Crystal  Symmetry  System  Functional  Remark  Result
hcp thallium(0001) covered by paraelectric barium aluminate (0001)  -  -  ML-r2SCAN+rVV10  this method failed a lab check  work of separation 0.82 J/m2
dimolybdenum boride on a zinc sulfide (110) substrate  -  -  ML-r2SCAN with HSE06 band edges  this method failed a lab check  Schottky barrier height for electrons 1.23 eV
Sb3Cr/amorphous zirconia gate stack  -  -  ML-r2SCAN  a learned potential made the glass; this method failed a lab check  EWF 4.53 eV
CsTaCl2F4  Pmn21  interstitial B, in the growth that favours it most  ML-r2SCAN with HSE06 band edges  further charges may be stable  defect formation energy E^f for a mid-gap Fermi level 1.45 eV
lithium hexafluoroarsenate  No. 148  S-for-F substitution  ML-DD-RSH-CAM  further charges may be stable  (+/0) level relative to the valence band maximum 6.38 eV
Rb3PaS8  No. 121  -  ML-r2SCAN+rVV10  -  conduction-band effective mass 13.2 m₀
Sr4Pt3Al  No. 25  -  ML-r2SCAN  -  ω_p 3.12 eV
amorphous La0.52Nb0.23Zr0.17W0.08O1.94  -  -  ML-r2SCAN  a learned potential made the glass  ε_s 22.7
Ge2BSbO4  No. 5  -  ML-r2SCAN  -  ε_∞ (r2SCAN) 5.90
SiGe channel with an amorphous Lu2N3 dielectric  -  -  ML-r2SCAN with hybrid band edges  a learned potential made the glass; this method failed a lab check  conduction band offset (barrier for electrons) 0.71 eV
Y7AgTe14S9  No. 99  -  ML-r2SCAN+rVV10  -  predicted band gap 0.00 eV
Ba(110) on Mg-ended KMgF3(001) (cubic perovskite structure)  -  -  ML-r2SCAN+rVV10  this method failed a lab check  work of separation 0.51 J/m2
SmPtGeBr7  No. 72  -  ML-HSE06+D3  4f levels left out  predicted band gap 2.23 eV
SrCa2Y6O12  P-3  -  ML-r2SCAN  -  conduction-band effective mass 0.81 m₀
BaAl2TeO6  No. 2  -  ML-HSE06  -  ε_∞ 3.19
(H3O)4PtHfF12  P-1  -  ML-r2SCAN+rVV10  -  shear modulus 9.9 GPa